Within ML-PBEsol+SOC, V6MoFe (P4/mmm) is found to have a resistivity ρ at 300 K of 21.4 μΩ-cm.